# Values estimated by a neural network for materials that may not exist (not calculations)

Compound, Symmetry, System, Theory, Remark, Trap level Et − Ev (+/0) [eV]
Er2HfS5, Pnma, N on S's site, ML-r2SCAN with HSE06 band edges, further charges may be stable; 4f levels left out, 0.44